Output of a DFT surrogate for possibly hypothetical materials.

[ML-r2SCAN+rVV10 with HSE06 band edges] MgSiAs2 (magnesium silicon arsenide) [I-42d, no. 122], Ni incorporated on the Si sublattice (Ni(Si)) (remark: further charges may be stable): transition level above valence band (0/-1) = 0.72 eV
[ML-r2SCAN with HSE06 band edges] Na2Ca4O10 [P-1, no. 2], N incorporated on the O sublattice (N(O)) (remark: further charges may be stable): transition level above valence band (0/-1) = 3.05 eV